# Output of a DFT surrogate for real and hypothetical materials

1. tetragonal Cr₂Te (space group P4/nmm, #129), (Te_Cr + Cr_Te) defect complex, charge: 0: ML-r²SCAN total energy change on exchanging the positions of two nearby atoms 3.27 eV
2. NiWO4 (space group P2/c), Ni and W on each other's sites, charge: 0: ML-r²SCAN total energy change on exchanging the positions of two nearby atoms 3.92 eV
3. A15 IrNb₃, (Ir_Nb + Nb_Ir) defect complex, charge: 0: ML-r²SCAN total energy change on exchanging the positions of two nearby atoms 1.60 eV
4. cubic ordered BeTe₀.₂₅Se₀.₇₅ (space group P-43m, #215), (Be_Te + Te_Be) defect complex, charge: 0: ML-r2SCAN+rVV10 total energy change on exchanging the positions of two nearby atoms 8.44 eV
5. rhombohedral CaO₄W (space group R3, #146), (Ca_W + W_Ca) defect complex, charge: 0: ML-r²SCAN total energy change on exchanging the positions of two nearby atoms 4.78 eV
6. BaPaNbO6 (space group P-31c), Nb and O on each other's sites, charge: 0: ML-r²SCAN total energy change on exchanging the positions of two nearby atoms 8.54 eV
7. orthorhombic Ga₂NTi₃ (space group Immm, #71), (Ga_N + N_Ga) defect complex, charge: 0: ML-r²SCAN total energy change on exchanging the positions of two nearby atoms 3.84 eV
8. Ba2IrZnN (space group P4/mmm), Zn and Ba on each other's sites, charge: 0: ML-r²SCAN total energy change on exchanging the positions of two nearby atoms 3.15 eV
9. orthorhombic ordered In₀.₂Al₀.₈Sb (space group Imm2, #44), (Al_In + In_Al) defect complex, charge: 0: ML-r2SCAN+rVV10 total energy change on exchanging the positions of two nearby atoms -0.03 eV
10. monoclinic CH₇CuN₉ (space group C2/c, #15), (C_N + N_C) defect complex, charge: 0: ML-r2SCAN+rVV10 total energy change on exchanging the positions of two nearby atoms 0.08 eV
11. orthorhombic Si₂Tc₄Y (space group Cmmm, #65), (Tc_Y + Y_Tc) defect complex, charge: 0: ML-r²SCAN total energy change on exchanging the positions of two nearby atoms 4.30 eV
12. Mn4Al11 (space group P-1), Al and Mn on each other's sites, charge: 0: ML-r²SCAN total energy change on exchanging the positions of two nearby atoms 1.08 eV
13. tetragonal GePt₂ (space group I4/mmm, #139), (Pt_Ge + Ge_Pt) defect complex, charge: 0: ML-r²SCAN total energy change on exchanging the positions of two nearby atoms 2.81 eV
14. tetragonal HfRh₃Ti₂ (space group P4/mmm, #123), (Hf_Rh + Rh_Hf) defect complex, charge: 0: ML-r²SCAN total energy change on exchanging the positions of two nearby atoms 1.52 eV
15. orthorhombic Mo₃O₁₂Sc₂, (Sc_Mo + Mo_Sc) defect complex, charge: 0: ML-r²SCAN total energy change on exchanging the positions of two nearby atoms 5.09 eV
16. orthorhombic MoSe₄Zr (space group Amm2, #38), (Mo_Zr + Zr_Mo) defect complex, charge: 0: ML-r2SCAN+rVV10 total energy change on exchanging the positions of two nearby atoms 0.55 eV
17. SrAg2Si2 (space group P21/c), Si and Ag on each other's sites, charge: 0: ML-r²SCAN total energy change on exchanging the positions of two nearby atoms 0.91 eV
18. orthorhombic Au₉O₁₂RuTi₁₄ (space group Pmmn, #59), (Au_Ti + Ti_Au) defect complex, charge: 0: ML-r²SCAN total energy change on exchanging the positions of two nearby atoms 2.41 eV
19. cubic Ge₇In₃ (space group Im-3m, #229), (Ge_In + In_Ge) defect complex, charge: 0: ML-r²SCAN total energy change on exchanging the positions of two nearby atoms 0.38 eV
20. Ni2B (space group Pnma), B and Ni on each other's sites, charge: 0: ML-r²SCAN total energy change on exchanging the positions of two nearby atoms 2.94 eV
21. orthorhombic Mo₂SSb₂Se₁₀Tl₄ (space group Pnma, #62), (Sb_S + S_Sb) defect complex, charge: 0: ML-r2SCAN+rVV10 total energy change on exchanging the positions of two nearby atoms 1.76 eV
22. tetragonal Be₂Nb₃ (space group P4/mbm, #127), (Nb_Be + Be_Nb) defect complex, charge: 0: ML-r²SCAN total energy change on exchanging the positions of two nearby atoms 2.45 eV
23. triclinic Ag₆Al₅ (space group P1, #1), (Al_Ag + Ag_Al) defect complex, charge: 0: ML-r²SCAN total energy change on exchanging the positions of two nearby atoms 0.10 eV
24. AgTa7S14 (space group P63/m), Ag and Ta on each other's sites, charge: 0: ML-r2SCAN+rVV10 total energy change on exchanging the positions of two nearby atoms 2.79 eV
25. orthorhombic EuFe₂O₁₈Sc₉ (space group Pmmn, #59), (Fe_Sc + Sc_Fe) defect complex, charge: 0: ML-r²SCAN total energy change on exchanging the positions of two nearby atoms 0.51 eV
26. tetragonal Cu₂KO₄ (space group I4₁/a, #88), (Cu_K + K_Cu) defect complex, charge: 0: ML-r²SCAN total energy change on exchanging the positions of two nearby atoms 3.99 eV
27. triclinic HoSSbSiTe₃ (space group P-1, #2), (Sb_Te + Te_Sb) defect complex, charge: 0: ML-r²SCAN total energy change on exchanging the positions of two nearby atoms 1.24 eV
28. NaScS2 (space group R-3m), Na and Sc on each other's sites, charge: 0: ML-r2SCAN+rVV10 total energy change on exchanging the positions of two nearby atoms 1.37 eV
29. tetragonal In₂NSb (space group P-4m2, #115), (N_In + In_N) defect complex, charge: 0: ML-r2SCAN+rVV10 total energy change on exchanging the positions of two nearby atoms 3.91 eV
30. HfMnRh2 (space group Fm-3m), Mn and Rh on each other's sites, charge: 0: ML-r²SCAN total energy change on exchanging the positions of two nearby atoms 1.37 eV
31. triclinic Ba₂Ca₁₃ (space group P-1, #2), (Ba_Ca + Ca_Ba) defect complex, charge: 0: ML-r²SCAN total energy change on exchanging the positions of two nearby atoms -0.14 eV
32. orthorhombic F₈FeMoNi₂ (space group Pbam, #55), (Fe_Ni + Ni_Fe) defect complex, charge: 0: ML-r2SCAN+U total energy change on exchanging the positions of two nearby atoms 0.30 eV